- K2BaV2P4O16 (space group P-1): ML-r2SCAN+U and HSE06 strongest infrared line wavenumber 979 1/cm
- Ga2Se5 (space group P21212): ML-r²SCAN strongest infrared line wavenumber 171 1/cm
- Gd6Rb2N2Te7 (space group C2/m): ML-r2SCAN+rVV10 and PBEsol strongest infrared line wavenumber 421 1/cm
- CrPtSbO6 (space group P42nm): ML-r2SCAN+U and PBEsol+U strongest infrared line wavenumber 590 1/cm
- HfY2O5 (space group Cmcm): ML-r2SCAN and HSE06 strongest infrared line wavenumber 416 1/cm
- Rb2In2Te6O16 (space group P-1): ML-r²SCAN strongest infrared line wavenumber 541 1/cm
- YAgBaTe3 (space group P21/m): ML-r2SCAN+rVV10 and r2SCAN strongest infrared line wavenumber 128 1/cm
- Pb2CaAlO4F (space group Fmmm): ML-r²SCAN strongest infrared line wavenumber 521 1/cm
- Ba2LuB2O6Cl (space group P21/m): ML-r²SCAN strongest infrared line wavenumber 1268 1/cm
- Rb2Sn3H4P6O20 (space group C2/m): ML-r2SCAN+U and HSE06 strongest infrared line wavenumber 1922 1/cm
- CsSe3 (space group P21/m): ML-r2SCAN+rVV10 and r2SCAN strongest infrared line wavenumber 175 1/cm
- Sr3AsN (space group Pnma): ML-r²SCAN strongest infrared line wavenumber 289 1/cm
- CaZnBa2Sb2S (space group I-4m2): ML-r2SCAN+rVV10 and r2SCAN strongest infrared line wavenumber 227 1/cm
- NaAu(SO4)2 (space group P-1): ML-r²SCAN strongest infrared line wavenumber 1006 1/cm
- La2SiO4TiN2 (space group P-1): ML-r²SCAN strongest infrared line wavenumber 604 1/cm
- SnMoO4 (space group P213): ML-r²SCAN strongest infrared line wavenumber 815 1/cm
- Gd2HgO4 (space group P-3m1): ML-r2SCAN+U and HSE06 strongest infrared line wavenumber 328 1/cm
- Mg3Si5Ge2As3P3 (space group R-3): ML-r²SCAN strongest infrared line wavenumber 404 1/cm
- Rh3Gd5O12 (space group I212121): ML-r2SCAN and HSE06 strongest infrared line wavenumber 420 1/cm
- Ga3CdAc3F20 (space group Pmn21): ML-r²SCAN strongest infrared line wavenumber 437 1/cm
- Ge2SeSO (space group Cc): ML-r2SCAN+rVV10 and r2SCAN strongest infrared line wavenumber 682 1/cm
- K5Rb3Au6Se6S4 (space group P-1): ML-r²SCAN strongest infrared line wavenumber 306 1/cm
- RbPaV2O7 (space group P4/mmm): ML-r²SCAN strongest infrared line wavenumber 501 1/cm
- NaFeMoO5 (space group P3m1): ML-r2SCAN and HSE06 strongest infrared line wavenumber 674 1/cm